Estimates, from a fitted model

For each compound: ML-estimated formation enthalpy [eV/atom]; ML-estimated volume per atom [Å³ per atom]
U0.9Se0.1As2.92: -0.66, 20.7